Values estimated by a neural network for real and hypothetical materials (not simulated directly)

Q: What does ML-HSE06+SOC give for In0.375Ga0.625As/GaAs0.5Sb0.5 on InP(001) (remark: this method failed a lab check)?
A: The valence band lineup (In0.375Ga0.625As measured from GaAs0.5Sb0.5) is -0.32 eV.

Q: What does ML-HSE06+SOC give for a CdxMg1−xTe (x = 0.0625)/Cd0.1875Mg0.8125Se0.1875Te0.8125 heterostructure grown on Hg0.625Mg0.375Te(001) (remark: this method failed a lab check)?
A: The valence band lineup (Cd0.0625Mg0.9375Te measured from Cd0.1875Mg0.8125Se0.1875Te0.8125) is -0.07 eV.

Q: What does ML-HSE06+SOC give for an InAs1−xPx (x = 0.6875)/InxAl1−xAs (x = 0.5625) heterostructure grown on GaSb(001) (remark: this method failed a lab check)?
A: The valence band lineup (InAs0.3125P0.6875 measured from In0.5625Al0.4375As) is -0.06 eV.

Q: What does ML-HSE06+SOC give for In0.5625Ga0.4375As/AlAs0.5Sb0.5 on InP(110) (remark: this method failed a lab check)?
A: The valence band lineup (In0.5625Ga0.4375As measured from AlAs0.5Sb0.5) is 0.05 eV.

Task: estimate the ML-HSE06+SOC result for an In0.625Al0.375As0.25P0.75/InAs1−xPx (x = 0.9375) heterostructure grown on Ge(001) (remark: this method failed a lab check).
Answer: valence band lineup (In0.625Al0.375As0.25P0.75 measured from InAs0.0625P0.9375) -0.17 eV

Q: What does ML-HSE06+SOC give for an InxGa1−xAs (x = 0.25)/AlSb heterostructure grown on InP(001) (remark: this method failed a lab check)?
A: The valence band lineup (In0.25Ga0.75As measured from AlSb) is -0.33 eV.

Q: What does ML-HSE06+SOC give for an InxGa1−xN (x = 0.125)/In0.0625Al0.1875Ga0.75N heterostructure grown on GaN(10−10) (remark: this method failed a lab check)?
A: The valence band lineup (In0.125Ga0.875N measured from In0.0625Al0.1875Ga0.75N) is 0.18 eV.

Task: estimate the ML-HSE06+SOC result for Si0.96875Ge0.03125/Si0.875Ge0.125 on In0.25Ga0.75As(110) (remark: this method failed a lab check).
Answer: valence band lineup (Si0.96875Ge0.03125 measured from Si0.875Ge0.125) -0.04 eV

Task: estimate the ML-HSE06+SOC result for an InSb/MgTe heterostructure grown on AlP0.0625Sb0.9375(001) (remark: this method failed a lab check).
Answer: valence band lineup (InSb measured from MgTe) 1.65 eV

Q: What does ML-HSE06+SOC give for Si0.03125Ge0.96875/ZnS0.4375Te0.5625 on GaAs(110) (remark: this method failed a lab check)?
A: The valence band lineup (Si0.03125Ge0.96875 measured from ZnS0.4375Te0.5625) is 0.97 eV.

Task: estimate the ML-HSE06+SOC result for a Si1−xGex (x = 0.625)/Si0.4375Ge0.5Sn0.0625 heterostructure grown on Si0.5Ge0.5(001) (remark: this method failed a lab check).
Answer: valence band lineup (Si0.375Ge0.625 measured from Si0.4375Ge0.5Sn0.0625) -0.09 eV

Q: What does ML-HSE06+SOC give for a ZnSe/GaAs1−xPx (x = 0.0625) heterostructure grown on InAs(001) (remark: this method failed a lab check)?
A: The valence band lineup (ZnSe measured from GaAs0.9375P0.0625) is -0.83 eV.

Q: What does ML-HSE06+SOC give for a GaAs/AlN heterostructure grown on Ge(110) (remark: this method failed a lab check)?
A: The valence band lineup (GaAs measured from AlN) is 1.78 eV.

Q: What does ML-HSE06+SOC give for an In0.0625Al0.5Ga0.4375N/AlxGa1−xN (x = 0.0625) heterostructure grown on Al0.5Ga0.5N(10−10) (remark: this method failed a lab check)?
A: The valence band lineup (In0.0625Al0.5Ga0.4375N measured from Al0.0625Ga0.9375N) is -0.26 eV.

Task: estimate the ML-HSE06+SOC result for In0.875Ga0.125As/In0.375Al0.25Ga0.375As on In0.375Al0.625As(001) (remark: this method failed a lab check).
Answer: valence band lineup (In0.875Ga0.125As measured from In0.375Al0.25Ga0.375As) 0.28 eV

Q: What does ML-HSE06+SOC give for an Al0.625Ga0.375As0.0625Sb0.9375/InP heterostructure grown on InAs(110) (remark: this method failed a lab check)?
A: The valence band lineup (Al0.625Ga0.375As0.0625Sb0.9375 measured from InP) is 0.65 eV.